compound & space group & case & theory & remark & transition level above valence band (+1/0) [eV] \\
\hline
HfO2 & P42/nmc & F on O's site & ML-r2SCAN with HSE06 band edges & further charges may be stable & 5.86 \\
monoclinic PtCaSiO₅ & C2/c & calcium-on-silicon antisite (Ca_{Si}) & ML-r2SCAN with HSE06 band edges & further charges may be stable & 0.42 \\
orthorhombic Mg₂GeO₄ (magnesium orthogermanate) & Pnma & phosphorus-on-germanium substitution (P_{Ge}) & ML-DD-RSH-CAM & further charges may be stable & 6.74 \\
RbCu2VS4 & Ama2 & Sr on Rb's site & ML-r2SCAN with HSE06 band edges & further charges may be stable & 1.43 \\
monoclinic ordered ZnGeAs₀.₅P₁.₅ & C2 & germanium-on-zinc antisite (Ge_{Zn}) & ML-r2SCAN with HSE06 band edges & further charges may be stable & 1.25 \\
orthorhombic ordered Zr₀.₄Ti₀.₆In₂Te₂Se₃ & Pnma & titanium self-interstitial (Tiᵢ) & ML-DFT-HSE06 & further charges may be stable & 1.21 \\
monoclinic Sc₃YSe₆ & P2₁/m & zirconium-on-yttrium substitution (Zr_{Y}) & ML-r2SCAN with HSE06 band edges & further charges may be stable & 1.05 \\
YAlO3 & Pnma & O vacancy & ML-r2SCAN with HSE06 band edges & further charges may be stable & 4.07 \\
rhombohedral Co₂Ge₃S₃ & R3̄ & fluorine-on-sulfur substitution (F_{S}) & ML-r2SCAN with HSE06 band edges & further charges may be stable & 0.88 \\
monoclinic Ta₃LaO₉ & C2/m & hydrogen interstitial (Hᵢ) & ML-r2SCAN with HSE06 band edges & further charges may be stable & 3.74 \\
AgScGeS4 & I-4 & Ag vacancy & ML-DFT-HSE06 & further charges may be stable & 0.26 \\
orthorhombic Si (elemental silicon) & Cmcm & niobium substitutional (Nb_{Si}) & ML-DFT-HSE06 & further charges may be stable & 0.31 \\
monoclinic HfZnK₂SeS₃ & Cm & gadolinium-on-zinc substitution (Gd_{Zn}) & ML-r2SCAN with HSE06 band edges & further charges may be stable; 4f levels left out & 1.95 \\
triclinic NbSe₂Cl₂ & P1̄ & fluorine-on-chlorine substitution (F_{Cl}) & ML-r2SCAN+rVV10 with HSE06 band edges & further charges may be stable & 0.13 \\
y-YPS & - & zirconium-on-yttrium substitution (Zr_{Y}) & ML-r2SCAN with HSE06 band edges & further charges may be stable & 5.28 \\
ZnSb2O4 & P42/mbc & S on Sb's site & ML-r2SCAN with HSE06 band edges & further charges may be stable & 2.36 \\